Machine-learning estimates, not calculations

Ti(0001) on ZrSiO4(100) (zircon structure); estimated r2SCAN+rVV10 (remark: this method failed a lab check: a work of adhesion's change between two substrates); work of separation (WoS) 2.1 J m-2
LiTl (100) (Pm3̄m) on HoMg (100) (Pm3̄m); estimated r2SCAN+rVV10; work of interfacial separation 1.9 J m-2
ZrB₂ (0001) (P6/mmm) on Pd₂Si (112̄1) (P6̄2m); estimated r2SCAN+rVV10; work of interfacial separation 4.1 J m-2
Pt (110) (Fm3̄m) on TiC (100) (Fm3̄m); estimated r2SCAN+rVV10; work of interfacial separation 3.3 J m-2
P4/nmm BaHfN2(001) on Fm-3m BaSe(100); estimated r2SCAN+rVV10; work of interfacial separation 0.5 J m-2
CuTe (001) (Pmmn) on PdSb₂ (100) (Pa3̄); estimated r2SCAN+rVV10; work of interfacial separation 0.4 J m-2
LaCuO₃ (011̄2) (R3̄c) on TiGa₃ (001) (I4/mmm); estimated r2SCAN+rVV10; work of interfacial separation 6.8 J m-2
MgAg (100) (Pm3̄m) on HoHg (110) (Pm3̄m); estimated r2SCAN+rVV10; work of interfacial separation 1.9 J m-2